# Predictions of a model fitted to DFT (not calculations)

At the ML-r²SCAN+rVV10 level, Sr2ZnAs2 (Cmc21) (at 300 K) shows a lattice thermal diffusivity of 1.1 mm²/s.